{"compound": "LuNiSb", "space_group": "F-43m", "method": "ML-HSE06", "ε∞": 15.6}
{"compound": "cubic Rb2HgF6", "space_group": "Fm-3m", "method": "ML-r2SCAN", "ε∞": 2.56}
{"compound": "Ga2RuNb3O12", "space_group": "P21/c", "method": "ML-r2SCAN", "ε∞": 6.95}
{"compound": "monoclinic YI2Cl", "space_group": "C2/m", "method": "ML-r²SCAN+rVV10 and HSE06", "ε∞": 3.54}
{"compound": "monoclinic zirconium nitride fluoride (ZrNF)", "space_group": "P2_1/c", "method": "ML-r2SCAN", "ε∞": 5.56}
{"compound": "triclinic Nb7ZnCrSn7Sb7O45", "space_group": "P-1", "method": "ML-HSE06", "ε∞": 4.95}
{"compound": "triclinic Mn3H13P7O17", "space_group": "P1", "method": "ML-r²SCAN+U and HSE06", "ε∞": 2.43}
{"compound": "rhombohedral molybdenum dichloride dioxide (MoO2Cl2)", "space_group": "R32", "method": "ML-PBEsol+U, on the structure from r²SCAN", "ε∞": 3.49}
{"compound": "monoclinic Cs3BP2", "space_group": "C2/c", "method": "ML-r2SCAN", "ε∞ (r2SCAN)": 4.20}
{"compound": "monoclinic La2ThGeNb2O12", "space_group": "C2/c", "method": "ML-HSE06", "ε∞": 4.13}
{"compound": "MnGeF6", "space_group": "Fm-3m", "method": "ML-HSE06", "ε∞": 1.99}
{"compound": "orthorhombic Ho4O4SeS2", "space_group": "Amm2", "method": "ML-HSE06", "ε∞": 5.48}
{"compound": "triclinic ordered RbPPbSe0.5S3.5", "space_group": "P-1", "method": "ML-r2SCAN", "ε∞ (r2SCAN)": 5.12}
{"compound": "triclinic SrSc2TiMn2O8", "space_group": "P-1", "method": "ML-HSE06", "ε∞": 4.46}
{"compound": "rhombohedral Sr7Hf(BO3)6", "space_group": "R-3", "method": "ML-r2SCAN", "ε∞": 2.95}
{"compound": "Mg2HgCd2Te5", "space_group": "I-4m2", "method": "ML-r2SCAN", "ε∞ (r2SCAN)": 7.08}